Estimated by a model fitted to DFT

orthorhombic hafnium dioxide in Pca21, pair made of a Be substitutional on Hf and a Mg substitutional on Hf (Be_Hf–Mg_Hf) by ML-predicted HSE06 (remark: shallow levels aren't counted) → transition level ε(2−/−) measured from the VBM 1.6 eV